compound & symmetry & theory & result \\
\hline
1L-InSe supported on silver(110) & - & ML-r²SCAN+rVV10 & unrelaxed interfacial cleavage energy 0.62 J/m^2 \\
Nb$_{5}$Se$_{4}$ & C2/m, monoclinic & ML-DFT-r2SCAN & orientation-averaged linear expansion coefficient α(300 K) 10.6 ×10⁻⁶ K⁻¹ \\
ZrLa$_{3}$K$_{3}$S$_{8}$ & R$\bar{3}$m, rhombohedral & ML-DFT-HSE06 & optical permittivity ε$_{opt}$ 4.39 \\
In$_{3}$Cs$_{6}$O & Fmm2, orthorhombic & ML-DFT-r2SCAN & predicted electronic band gap 0.00 eV \\